Surrogate-model predictions

the ScPt3 (111) [Pm-3m]/Dy (0001) [P6_3/mmc] interface was studied in ML-r2SCAN+rVV10, where its work of separation per unit area equals 3.84 J/m2. Within ML-r2SCAN+rVV10, the YPt3 (100) [Pm-3m]/PtO2 (010) [Pnnm] interface (remark: this method failed a lab check: work of separation) is found to have a work of separation per unit area of 3.85 J/m2. Fm-3m Au(100) on Fm-3m La(111) was studied in ML-r2SCAN+rVV10, where its work of separation per unit area equals 3.09 J/m2. the Nb5Se4 (110) [I4/m]/TaS2 (0001) [P6_3/mmc] interface was studied in ML-r2SCAN+rVV10, where its work of separation per unit area equals 0.8 J/m2. Pm-3m HoTl(110) on Cmcm Ta3N5(001) was studied in ML-r2SCAN+rVV10 (remark: this method failed a lab check: work of separation), where its work of separation per unit area equals 2.76 J/m2. Cmcm NbB(010) on Fm-3m VN(100) was studied in ML-r2SCAN+rVV10, where its work of separation per unit area equals 3.33 J/m2. I4/mcm W5Si3(110) on P42/mnm IrO2(101) was studied in ML-r2SCAN+rVV10, where its work of separation per unit area equals 3.92 J/m2. the LuMg (111) [Pm-3m]/K2S (111) [Fm-3m] interface was studied in ML-r2SCAN+rVV10 (remark: this method failed a lab check: work of separation), where its work of separation per unit area equals 1.16 J/m2. Within ML-r2SCAN+rVV10, the Rh (111) [Fm-3m]/Zr3Al3C5 (0001) [P6_3/mmc] interface is found to have a work of separation per unit area of 4.2 J/m2. Within ML-r2SCAN+rVV10, the Ni3S2 (10-11) [R32]/YSi (010) [Cmcm] interface is found to have a work of separation per unit area of 2.11 J/m2. I41/amd YPO4(100) on P3121 Te(10-10) was studied in ML-r2SCAN+rVV10, where its work of separation per unit area equals 0.34 J/m2. In(101) on HfO2(111) (baddeleyite structure) was studied in ML-r2SCAN+rVV10 (remark: this method failed a lab check: a work of adhesion's change between two substrates), where its interface separation energy equals 0.55 J/m2. Fm-3m Pt(100) on P212121 BaGeO3(001) was studied in ML-r2SCAN+rVV10 (remark: this method failed a lab check: work of separation), where its work of separation per unit area equals 1.04 J/m2. the Ru (0001) [P6_3/mmc]/V3Sb (100) [Pm-3n] interface was studied in ML-r2SCAN+rVV10, where its work of separation per unit area equals 4.56 J/m2. the Hf3Ge (110) [P4_2/n]/Nb2AlC (0001) [P6_3/mmc] interface was studied in ML-r2SCAN+rVV10, where its work of separation per unit area equals 4.84 J/m2. the YH2 (111) [Fm-3m]/NbC (100) [Fm-3m] interface was studied in ML-r2SCAN+rVV10, where its work of separation per unit area equals 2.08 J/m2. Within ML-r2SCAN+rVV10, Pm-3n Nb3Te(110) on P42/nmc ZrO2(001) (remark: this method failed a lab check: work of separation) is found to have a work of separation per unit area of 2.25 J/m2. Within ML-r2SCAN+rVV10, the TlInS2 (10-12) [P6_3/mmc]/YSF (10-10) [P6_3/mmc] interface is found to have a work of separation per unit area of 0.8 J/m2. Within ML-r2SCAN+rVV10, the Lu (10-11) [P6_3/mmc]/HfB2 (10-11) [P6/mmm] interface is found to have a work of separation per unit area of 3.34 J/m2. Within ML-r2SCAN+rVV10, Fm-3m CaF2(111) on C2/c BiVO4(11-1) is found to have a work of separation per unit area of 0.45 J/m2. the Pd2Si (0001) [P-62m]/CaAg (001) [Cmcm] interface was studied in ML-r2SCAN+rVV10, where its work of separation per unit area equals 2.28 J/m2. Within ML-r2SCAN+rVV10, the CoGe (110) [C2/m]/BaCO3 (101) [Pnma] interface (remark: this method failed a lab check: work of separation) is found to have a work of separation per unit area of 0.51 J/m2. Within ML-r2SCAN+rVV10, the Ni (100) [Fm-3m]/RbYS2 (0001) [R-3m] interface (remark: this method failed a lab check: work of separation) is found to have a work of separation per unit area of 0.34 J/m2. Within ML-r2SCAN+rVV10, the AuSn (10-11) [P6_3/mmc]/Mo3Al2C (100) [P4_132] interface is found to have a work of separation per unit area of 2.67 J/m2. the TiSb2 (101) [I4/mcm]/Bi2O2Te (112) [I4/mmm] interface was studied in ML-r2SCAN+rVV10 (remark: this method failed a lab check: work of separation), where its work of separation per unit area equals 0.93 J/m2. Within ML-r2SCAN+rVV10, P-62m TaN(10-10) on I41/amd ScPO4(100) (remark: this method failed a lab check: work of separation) is found to have a work of separation per unit area of 1.35 J/m2. Within ML-r2SCAN+rVV10, the LaCuO3 (11-20) [R-3c]/Cu3NbSe4 (110) [P-43m] interface (remark: this method failed a lab check: work of separation) is found to have a work of separation per unit area of 0.95 J/m2. the La2O2S (0001) [P-3m1]/MgO (100) [Fm-3m] interface was studied in ML-r2SCAN+rVV10, where its work of separation per unit area equals 0.64 J/m2. the MgGeAs2 (110) [I-42d]/RbSmSe2 (10-11) [R-3m] interface was studied in ML-r2SCAN+rVV10, where its work of separation per unit area equals 0.39 J/m2. the NbB2 (0001) [P6/mmm]/Zr3O (11-23) [R-3c] interface was studied in ML-r2SCAN+rVV10, where its work of separation per unit area equals 5.53 J/m2. Within ML-r2SCAN+rVV10, I4/mmm VNi3(112) on Pbcn MgNb2O6(100) (remark: this method failed a lab check: work of separation) is found to have a work of separation per unit area of 1.21 J/m2. Within ML-r2SCAN+rVV10, P-3m1 ZrSe2(0001) on Pnma SnS(100) is found to have a work of separation per unit area of 0.36 J/m2.